{"formula": "Ag1 Ir1 S2", "sg": "P21/m", "xc": "ML-r2SCAN shifted to the HSE06 gap", "predicted onset above band gap [eV]": 0.323}
{"formula": "C6H6ClNO2S", "sg": "Cc", "xc": "ML-r2SCAN+rVV10 shifted to the HSE06 gap", "predicted onset above band gap [eV]": 0.052}